Machine-learning estimates, not calculations

1. AgGaS2(101) (I-42d)/TiPtSn(110) (F-43m) interface: surrogate r2SCAN+rVV10 ideal work of separation 1.69 J/m2
2. YSi(010) (Cmcm)/W(110) (Im-3m) interface: surrogate r2SCAN+rVV10 ideal work of separation 2.56 J/m2
3. CuPd(110) deposited on LaAlO3(11−20) (rhombohedral perovskite structure): surrogate r2SCAN+rVV10 (remark: this method failed a lab check: a work of adhesion's change between two substrates) ideal work of separation 1.41 J/m2
4. ZrGe(010) (Pnma)/Cs2PbCl6(110) (Fm-3m) interface: surrogate r2SCAN+rVV10 (remark: this method failed a lab check: work of separation) ideal work of separation 1.74 J/m2
5. Mo2B(001) (I4/mcm)/Cr5B3(101) (I4/mcm) interface: surrogate r2SCAN+rVV10 ideal work of separation 6.16 J/m2
6. TiN(001) deposited on TiSi-terminated Ti5Si3(10−11) (Mn5Si3 structure): surrogate r2SCAN+rVV10 (remark: this method has passed no lab check, and failed one on pairs that react) ideal work of separation 1.85 J/m2
7. Ta2Se3(10-1) (P21/m)/ZnSiO3(110) (C2/c) interface: surrogate r2SCAN+rVV10 (remark: this method failed a lab check: work of separation) ideal work of separation 0.65 J/m2
8. Ca(111) deposited on Ni2Si(210) (Co2Si structure): surrogate r2SCAN+rVV10 (remark: this method has passed no lab check, and failed one on pairs that react) ideal work of separation 2.41 J/m2
9. Sr2Si(100) (Pnma)/SrO2(001) (I4/mmm) interface: surrogate r2SCAN+rVV10 ideal work of separation 0.81 J/m2
10. VB2(10-11) (P6/mmm)/Ni2Si(101) (Pnma) interface: surrogate r2SCAN+rVV10 ideal work of separation 3.56 J/m2
11. I4/mmm HfH2(101) on R-3m CdCl2(0001): surrogate r2SCAN+rVV10 (remark: this method failed a lab check: work of separation) ideal work of separation 0.25 J/m2
12. Cu2HgSiTe4(110) (I-42m)/ThCl4(101) (I41/amd) interface: surrogate r2SCAN+rVV10 ideal work of separation 0.33 J/m2
13. MgPd(100) (Pm-3m)/ZrSiO4(110) (I41/amd) interface: surrogate r2SCAN+rVV10 (remark: this method failed a lab check: work of separation) ideal work of separation 1.39 J/m2
14. Cu(110) (Fm-3m)/GaSe(0001) (P63/mmc) interface: surrogate r2SCAN+rVV10 (remark: this method failed a lab check: work of separation) ideal work of separation 0.73 J/m2
15. TiGa3(001) (I4/mmm)/LaMg3(111) (Fm-3m) interface: surrogate r2SCAN+rVV10 ideal work of separation 2.14 J/m2
16. GdScO3(100) (Pnma)/SnTe(110) (Fm-3m) interface: surrogate r2SCAN+rVV10 ideal work of separation 0.54 J/m2
17. Ti2O(10-10) (P-3m1)/TbZn(110) (Pm-3m) interface: surrogate r2SCAN+rVV10 ideal work of separation 3.18 J/m2
18. Cu(100) (Fm-3m)/GeF2(100) (P212121) interface: surrogate r2SCAN+rVV10 (remark: this method failed a lab check: work of separation) ideal work of separation 0.7 J/m2
19. NbTe4(110) (P4/mcc)/AgScSe2(10-10) (P-3m1) interface: surrogate r2SCAN+rVV10 (remark: this method failed a lab check: work of separation) ideal work of separation 0.27 J/m2
20. I4/mmm Cs2HgO2(110) on P63mc PbI2(0001): surrogate r2SCAN+rVV10 ideal work of separation 0.22 J/m2
21. Hf(0001) deposited on NbC(001) (rock salt structure): surrogate r2SCAN+rVV10 (remark: this method has passed no lab check, and failed one on pairs that react) ideal work of separation 3.61 J/m2
22. NbAs(101) (I41md)/Ba3P4(110) (Fdd2) interface: surrogate r2SCAN+rVV10 (remark: this method failed a lab check: work of separation) ideal work of separation 1.76 J/m2
23. MgTe2(110) (Pa-3)/TiNiSn(110) (F-43m) interface: surrogate r2SCAN+rVV10 ideal work of separation 2.09 J/m2
24. Na(110) (Im-3m)/ThP(100) (Fm-3m) interface: surrogate r2SCAN+rVV10 ideal work of separation 0.64 J/m2
25. HfB2(10-11) (P6/mmm)/FeRh(100) (Pm-3m) interface: surrogate r2SCAN+rVV10 ideal work of separation 5.18 J/m2
26. Ni3C(01-12) (R-3c)/FeCo(110) (Pm-3m) interface: surrogate r2SCAN+rVV10 ideal work of separation 4.07 J/m2
27. TiAl(101) (P4/mmm)/Co(10-10) (P63/mmc) interface: surrogate r2SCAN+rVV10 ideal work of separation 4.58 J/m2
28. CoSi2(110) (Fm-3m)/ScSe(100) (Fm-3m) interface: surrogate r2SCAN+rVV10 ideal work of separation 2 J/m2
29. Ta5Si3(110) (I4/mcm)/NbTe2(20-1) (C2/m) interface: surrogate r2SCAN+rVV10 ideal work of separation 1.98 J/m2
30. Pm-3m TmTl(110) on Immm Rb2PtS2(013): surrogate r2SCAN+rVV10 (remark: this method failed a lab check: work of separation) ideal work of separation 1.18 J/m2
31. VTc(100) (Pm-3m)/GeS(100) (Pnma) interface: surrogate r2SCAN+rVV10 (remark: this method failed a lab check: work of separation) ideal work of separation 2.76 J/m2
32. Sn(100) on In2O3(0001) (corundum structure): surrogate r2SCAN+rVV10 (remark: this method failed a lab check: a work of adhesion's change between two substrates) ideal work of separation 1.35 J/m2